Na (110) bonded to Ta₂Si (101); ML-r²SCAN+rVV10 (remark: this method failed a lab check); W_sep 1.36 J/m²
Ni (001) bonded to BaWO₄ (001); ML-r²SCAN+rVV10 (remark: this method failed a lab check); W_sep 1.01 J/m²
Pt (111) bonded to VN (110); ML-r²SCAN+rVV10 (remark: this method failed a lab check); W_sep 3.57 J/m²
Zn(0001) on LaAlO3(10−14) (rhombohedral perovskite structure); ML-r²SCAN+rVV10 (remark: this method failed a lab check); W_sep 0.77 J/m²
Rh (111) bonded to N-terminated Ta₂N (112̄1); ML-r²SCAN+rVV10 (remark: this method failed a lab check); W_sep 3.44 J/m²
Rh (111) bonded to Ta₂C (011̄2); ML-r²SCAN+rVV10 (remark: this method failed a lab check); W_sep 4.76 J/m²
Co (0001) bonded to Si-terminated V₃Si (111); ML-r²SCAN+rVV10 (remark: this method failed a lab check); W_sep 4.06 J/m²
Ca(111) on V-ended SrVO3(001) (cubic perovskite structure); ML-r²SCAN+rVV10 (remark: this method failed a lab check); W_sep 3.03 J/m²
CuZn (110) bonded to W₂C (101); ML-r²SCAN+rVV10 (remark: this method failed a lab check); W_sep 3.18 J/m²
W(110) on HfN(110) (rock salt structure); ML-r²SCAN+rVV10 (remark: this method failed a lab check); W_sep 4.26 J/m²
Tl (0001) bonded to YVO₄ (100); ML-r²SCAN+rVV10 (remark: this method failed a lab check); W_sep 0.45 J/m²
TiAl(101) on Si-ended V3Si(111) (A15 structure); ML-r²SCAN+rVV10 (remark: this method failed a lab check); W_sep 3.63 J/m²
V (110) bonded to Ta₂C (011̄2); ML-r²SCAN+rVV10 (remark: this method failed a lab check); W_sep 4.46 J/m²
Sn (100) bonded to YSi (111); ML-r²SCAN+rVV10 (remark: this method failed a lab check); W_sep 1.46 J/m²
Fe (110) bonded to Na₂O (111); ML-r²SCAN+rVV10 (remark: this method failed a lab check); W_sep 0.60 J/m²
NiAl (110) bonded to anatase-structured TiO₂ (001); ML-r²SCAN+rVV10 (remark: this method failed a lab check); W_sep 1.16 J/m²
Fe (110) bonded to rock salt-structured TaN (110); ML-r²SCAN+rVV10 (remark: this method failed a lab check); W_sep 4.23 J/m²
Re(0001) on YOF(0001) (rhombohedral oxyfluoride structure); ML-r²SCAN+rVV10 (remark: this method failed a lab check); W_sep 0.56 J/m²
Al3Sc(111) on LaPO4(010) (monazite structure); ML-r²SCAN+rVV10 (remark: this method failed a lab check); W_sep 0.62 J/m²
Pt₃Sn (111) bonded to YF₃ (010); ML-r²SCAN+rVV10 (remark: this method failed a lab check); W_sep 0.40 J/m²
Pt (111) bonded to N-terminated MoN (112̄0); ML-r²SCAN+rVV10 (remark: this method failed a lab check); W_sep 1.96 J/m²
Cd (0001) bonded to B-terminated HfB₂ (0001); ML-r²SCAN+rVV10 (remark: this method failed a lab check); W_sep 2.19 J/m²
Al(001) on MoB(112) (α-MoB structure); ML-r²SCAN+rVV10 (remark: this method failed a lab check); W_sep 3.15 J/m²
Os (0001) bonded to Si-terminated W₅Si₃ (110); ML-r²SCAN+rVV10 (remark: this method failed a lab check); W_sep 4.40 J/m²